Machine-learning estimates, not calculations

We ran estimated r2SCAN+rVV10 on Im-3m Fe(110) on Fm-3m Rb2O(100) (remark: this method failed a lab check: work of separation) and found that its work of separation per unit area is 0.58 J/m².
When a film of hexagonal PdTe(10$\bar{1}$0) on orthorhombic SrZnO$_2$(001) is calculated with estimated r2SCAN+rVV10 (remark: this method failed a lab check: work of separation), the work of separation per unit area is 0.66 J/m².
We ran estimated r2SCAN+rVV10 on a film of tetragonal TaRu(101) on cubic PbTe(110) (remark: this method failed a lab check: work of separation) and found that its work of separation per unit area is 1.66 J/m².
We ran estimated r2SCAN+rVV10 on Pnma SrY2O4(100) on Fm-3m CaF2(111) and found that its work of separation per unit area is 0.44 J/m².
When I-42d AgInS2(101) on F-43m NbFeSb(110) is calculated with estimated r2SCAN+rVV10, the work of separation per unit area is 1.77 J/m².
When a film of B1 HoN(100) on polar orthorhombic ZrO$_2$(110) is calculated with estimated r2SCAN+rVV10, the work of separation per unit area is 1.73 J/m².
We ran estimated r2SCAN+rVV10 on P63/mmc Mg(0001) on R-3m NaScO2(10-14) (remark: this method failed a lab check: work of separation) and found that its work of separation per unit area is 0.43 J/m².
We ran estimated r2SCAN+rVV10 on a film of face-centered cubic Al(100) on rhombohedral Cs$_2$O(0001) (remark: this method failed a lab check: work of separation) and found that its work of separation per unit area is 0.43 J/m².
We ran estimated r2SCAN+rVV10 on F-43m AlSb(100) on Fm-3m CaSe(100) and found that its work of separation per unit area is 0.71 J/m².
We ran estimated r2SCAN+rVV10 on a film of cubic ScPt(110) on cubic ZnTe(110) (remark: this method failed a lab check: work of separation) and found that its work of separation per unit area is 1.14 J/m².
We ran estimated r2SCAN+rVV10 on Mg(0001) deposited on Sr-terminated SrZrO$_3$(101) (orthorhombic perovskite structure) (remark: this method failed a lab check: a work of adhesion's change between two substrates) and found that its interface separation energy is 0.72 J/m².
We ran estimated r2SCAN+rVV10 on Pmmn RuB2(110) on P-6m2 TaN(10-10) and found that its work of separation per unit area is 2.35 J/m².
When a film of trigonal Pr$_2$O$_3$(0001) on orthorhombic CaCl$_2$(010) is calculated with estimated r2SCAN+rVV10, the work of separation per unit area is 0.63 J/m².
We ran estimated r2SCAN+rVV10 on P-3m1 HfTe2(0001) on P6/mmm YCu5(10-10) and found that its work of separation per unit area is 1.29 J/m².
We ran estimated r2SCAN+rVV10 on Pmmm KAuO2(011) on R-3m CuRhO2(10-14) and found that its work of separation per unit area is 1.13 J/m².
When a film of body-centered cubic K(111) on cubic Mg$_2$Ge(111) is calculated with estimated r2SCAN+rVV10 (remark: this method failed a lab check: work of separation), the work of separation per unit area is 0.46 J/m².
When a film of trigonal HfS$_2$(0001) on rhombohedral GeTe(11$\bar{2}$0) is calculated with estimated r2SCAN+rVV10, the work of separation per unit area is 0.3 J/m².
When a film of tetragonal Hf$_3$Ge$_2$(110) on orthorhombic BaPd(111) is calculated with estimated r2SCAN+rVV10, the work of separation per unit area is 2.37 J/m².
We ran estimated r2SCAN+rVV10 on a film of tetragonal BaTiO$_3$(100) on tetragonal ZnGeAs$_2$(100) and found that its work of separation per unit area is 1.03 J/m².
When I4/mcm Cr5B3(101) on P63/mmc Tm(0001) is calculated with estimated r2SCAN+rVV10, the work of separation per unit area is 4.26 J/m².
We ran estimated r2SCAN+rVV10 on Ga(010) deposited on KTaO$_3$(110) (cubic perovskite structure) (remark: this method failed a lab check: a work of adhesion's change between two substrates) and found that its interface separation energy is 0.76 J/m².
When R-3 Mo3Te4(11-20) on Fm-3m ZrC(100) is calculated with estimated r2SCAN+rVV10, the work of separation per unit area is 0.84 J/m².
When a film of face-centered cubic Al(100) on hexagonal Tc(10$\bar{1}$0) is calculated with estimated r2SCAN+rVV10, the work of separation per unit area is 4.24 J/m².
We ran estimated r2SCAN+rVV10 on a film of A15 Nb$_3$Au(100) on tetragonal MnIr(112) and found that its work of separation per unit area is 4.35 J/m².